Output of a DFT surrogate (not first-principles results)

Within ML-r2SCAN+rVV10 with HSE06 band edges, SiO2(0001) (quartz type) with a Pb(001) overlayer is found to have an n-type Schottky barrier of 1.84 eV.
fluorite-type ThO2(110) with a Zn(0001) overlayer was studied in ML-r2SCAN+rVV10 with HSE06 band edges, where its n-type Schottky barrier equals 2.75 eV.
β-YF3-type YF3(010) with a CoAl(110) overlayer was studied in ML-r2SCAN+rVV10 with HSE06 band edges, where its n-type Schottky barrier equals 3.68 eV.
Pd(001) on ZnAl2O4(001) (spinel structure) was studied in ML-r2SCAN+rVV10 with HSE06 band edges, where its n-type Schottky barrier equals 3.05 eV.
Ga2O3(100) (β-gallia type) with a Ta(110) overlayer was studied in ML-r2SCAN+rVV10 with HSE06 band edges, where its n-type Schottky barrier equals 0.18 eV.
Within ML-r2SCAN+rVV10 with HSE06 band edges, SiO2(100) (rutile type) with a Cu(111) overlayer is found to have an n-type Schottky barrier of 2.47 eV.
TiO2(110) (brookite type) with a Ru(0001) overlayer was studied in ML-r2SCAN+rVV10 with HSE06 band edges, where its n-type Schottky barrier equals 0.54 eV.
Within ML-r2SCAN+rVV10 with HSE06 band edges, fluorite-type BaF2(110) with a Cr(110) overlayer is found to have an n-type Schottky barrier of 2.62 eV.
TiAl(101) on Nb2O5(111) (B-type pentoxide structure) was studied in ML-r2SCAN+rVV10 with HSE06 band edges, where its n-type Schottky barrier equals 0.26 eV.
TiAl(101) on BaWO4(101) (scheelite structure) was studied in ML-r2SCAN+rVV10 with HSE06 band edges, where its n-type Schottky barrier equals 1.33 eV.
Within ML-r2SCAN+rVV10 with HSE06 band edges, TiO2-terminated cubic perovskite-type BaTiO3(001) with an In(101) overlayer is found to have an n-type Schottky barrier of -0.09 eV.
antifluorite-type Li2O(111) with a Co(0001) overlayer was studied in ML-r2SCAN+rVV10 with HSE06 band edges, where its n-type Schottky barrier equals 5.21 eV.
W(110) on MgWO4(010) (wolframite structure) was studied in ML-r2SCAN+rVV10 with HSE06 band edges, where its n-type Schottky barrier equals 0.48 eV.
monazite-type LaPO4(001) with an Ir(111) overlayer was studied in ML-r2SCAN+rVV10 with HSE06 band edges, where its n-type Schottky barrier equals 3.91 eV.
fluorite-type BaF2(111) with a Co(0001) overlayer was studied in ML-r2SCAN+rVV10 with HSE06 band edges, where its n-type Schottky barrier equals 3.29 eV.
ZrO2(110) (polar orthorhombic hafnia type) with an Al(001) overlayer was studied in ML-r2SCAN+rVV10 with HSE06 band edges, where its n-type Schottky barrier equals 1.30 eV.